Estimates for ideal, clean interfaces

{"formula": "HoHg(111)/ErMg(111)", "xc": "surrogate r2SCAN+rVV10", "ideal work of separation (W_sep) [J/m²]": 2.8}